Estimates, from a fitted model

Columns: ML-estimated bulk modulus [GPa]; ML-estimated energy of formation [eV/atom]; ML-estimated thermal conductivity [W/mK]; ML-estimated hardness H [HV]
Hf2SN [P63/mmc, hexagonal] 212, -1.8, 29.8, 1000
Eu4Pr3Au3 34.5, -0.58, 3.64, 120
Re3C 394, -0.10, 30.9, 1400
As4H4NClO6 25.0, -1.0, 1.42, 170
Cl3OAs 9.3, -0.8, 1.15, 100
HgBi2Se4 43.3, -0.30, 0.62, 90
O11Os2Tb2Ti2 158, -2.7, 2.88, 1000
Os0.8Al0.2 340, -0.09, 23.6, 800
TaNbIn2O8 185, -2.6, 3.63, 790
GdPd3B0.105Si0.245 143, -0.8, 16.9, 430
Co0.1886Zn0.7544O 156, -1.7, 7.7, 578
Mg2N3 87, -0.37, 9.6, 586
scheelite-type europium(II) molybdate 86, -2.8, 3.90, 607
TaCdAg2 123, 0.13, 33.1, 200
MgMn2As2 [I4/mmm, tetragonal] 51, -0.53, 4.35, 360
Cr2.94Tl2Tc0.06O12 37.1, -1.4, 1.99, 260